Values estimated by a neural network for real and hypothetical materials (not calculations)

We ran ML-r²SCAN on the (310) surface of La2Ir (I4/m) and found that its work function Φ is 2.71 eV.